## FeNbO4·H2O in P-1, (010) surface, from the bulk band edges
ML-HSE06 results
ionization energy: 7.79 eV

## Te$_3$Rh$_3$Br$_2$Cl(111) in C2/m, No. 12, from the bulk band edges
ML-HSE06 results
ionization energy: 6.00 eV

## Ba2ZnSbP in P21/m, (10-1) surface, from the bulk band edges
ML-HSE06 results
ionization energy: 3.31 eV

## Sr2Sc2O5 in Pmma, (101) surface, from the bulk band edges
ML-HSE06 results
ionization energy: 5.15 eV

## Cs$_3$AcBi$_2$O$_6$(0001) in P$\bar{3}$m1, No. 164, from the bulk band edges
ML-r2SCAN results
ionization energy: 3.47 eV

## FeNiF$_4$(001) in P2$_1$/c, No. 14, from the bulk band edges
ML-HSE06 results
ionization energy: 6.23 eV

## Sr2YGaTe5 in Cmc21, (010) surface, from the bulk band edges
ML-HSE06 results
ionization energy: 5.87 eV

## Fr$_4$NpCr$_7$Bi$_7$F$_{52}$($\bar{1}$11) in P1, No. 1, from the bulk band edges
ML-HSE06 results
ionization energy: 7.70 eV

## Na$_6$B$_2$Cl$_9$F$_3$(210) in Pbcm, No. 57, from the bulk band edges
ML-HSE06 results
ionization energy: 7.88 eV

## CsMgPO4 in Pnma, (013) surface, from the bulk band edges
ML-HSE06 results
ionization energy: 7.50 eV

## Nb2BiCsSe7 in Pmc21, (100)-oriented surface, from the bulk band edges
ML-r2SCAN results
ionization energy: 4.56 eV

## Ba3Sr3SiGeO10 in R3m, (01-12) surface, from the bulk band edges
ML-HSE06 results
ionization energy: 4.11 eV